# Neural-network predictions

ML-r²SCAN+rVV10 run on Be3SiGe4Te3S6 [P-1] finished: vibrational free energy (100 K) = 42 meV/atom